Estimated by a model fitted to DFT

* Ru5Si3(010) [Pbam] on a LaAsTe(100) [Pnma] substrate: ML-r²SCAN+rVV10 (remark: this method failed a lab check: work of separation) interfacial work of separation 1.8 J/m2
* I-42d CuBS2(101) on Fm-3m MgS(100): ML-r²SCAN+rVV10 interfacial work of separation 0.6 J/m2
* Al(111) on W-terminated WC(0001): ML-r²SCAN+rVV10 (remark: this method has passed no lab check, and failed one on pairs that react) interfacial work of separation 4.4 J/m2
* Ta2N(10-10) [P-31m] on a C(100) [Fd-3m] substrate: ML-r²SCAN+rVV10 (remark: this method failed a lab check: work of separation) interfacial work of separation 4.1 J/m2
* BaAg2(011) [Imma] on a PtSi(100) [Pnma] substrate: ML-r²SCAN+rVV10 interfacial work of separation 2.1 J/m2
* Au(100) [Fm-3m] on a CoSi(100) [P213] substrate: ML-r²SCAN+rVV10 interfacial work of separation 2.6 J/m2
* NiB(010) [Cmcm] on an Au(111) [Fm-3m] substrate: ML-r²SCAN+rVV10 interfacial work of separation 2.5 J/m2
* YNiBi(100) [F-43m] on a BaTiO3(100) [P4mm] substrate: ML-r²SCAN+rVV10 interfacial work of separation 1.7 J/m2
* PdCu3(110) [Pm-3m] on a TiIr3(100) [Pm-3m] substrate: ML-r²SCAN+rVV10 interfacial work of separation 4.5 J/m2
* MoO3(100) [Pnma] on a SrNb6O16(010) [Amm2] substrate: ML-r²SCAN+rVV10 interfacial work of separation 0.5 J/m2
* P213 RhSi(110) on P21/m ZrSe3(001): ML-r²SCAN+rVV10 (remark: this method failed a lab check: work of separation) interfacial work of separation 0.8 J/m2
* CoCr2O4(100) [Fd-3m] on a Co3O4(100) [Fd-3m] substrate: ML-r²SCAN+rVV10 interfacial work of separation 3.9 J/m2
* YIr2(111) [Fd-3m] on a Pd3S(001) [Cmcm] substrate: ML-r²SCAN+rVV10 interfacial work of separation 3.6 J/m2
* Cmcm VB(010) on Fm-3m HfN(100): ML-r²SCAN+rVV10 interfacial work of separation 3 J/m2
* TaN(100) [Fm-3m] on a SrSn(001) [Cmcm] substrate: ML-r²SCAN+rVV10 interfacial work of separation 1.2 J/m2
* P63/mmc Hf3Al3C5(0001) on C2/m MgV2O6(001): ML-r²SCAN+rVV10 (remark: this method failed a lab check: work of separation) interfacial work of separation 2.8 J/m2
* I4/m Nb5Te4(110) on Ia-3 Dy2O3(110): ML-r²SCAN+rVV10 (remark: this method failed a lab check: work of separation) interfacial work of separation 0.8 J/m2
* I4/m Zr5Te4(110) on P4/nmm NdSF(001): ML-r²SCAN+rVV10 (remark: this method failed a lab check: work of separation) interfacial work of separation 0.9 J/m2
* Au(100) [Fm-3m] on a TiB2(0001) [P6/mmm] substrate: ML-r²SCAN+rVV10 interfacial work of separation 4.6 J/m2
* Fm-3m Ca(100) on Pm-3m LuMg(100): ML-r²SCAN+rVV10 interfacial work of separation 1.3 J/m2
* Ag(110) [Fm-3m] on a Pt3Ge2(100) [Pnma] substrate: ML-r²SCAN+rVV10 interfacial work of separation 2.3 J/m2
* Ni(111) on Ta-terminated Ta2B(001): ML-r²SCAN+rVV10 (remark: this method has passed no lab check, and failed one on pairs that react) interfacial work of separation 5.1 J/m2
* CdSnP2(101) [I-42d] on a MnO2(110) [P42/mnm] substrate: ML-r²SCAN+rVV10 interfacial work of separation 1.3 J/m2
* Hf(10-10) [P63/mmc] on a Mg(10-10) [P63/mmc] substrate: ML-r²SCAN+rVV10 interfacial work of separation 2.7 J/m2